Estimated by a model fitted to DFT

Pd(111) on Sr-ended SrHfO3(010) (orthorhombic perovskite structure)
functional: surrogate r2SCAN+rVV10
remark: this method failed a lab check: a work of adhesion's change between two substrates
reversible work per unit area to separate the interface into two free surfaces: 1.18 J m⁻²

I4/mmm Mn2Au(103) on P21212 Pd7Se4(110)
functional: surrogate r2SCAN+rVV10
work per unit area to separate the interface into two free surfaces: 2.48 J m⁻²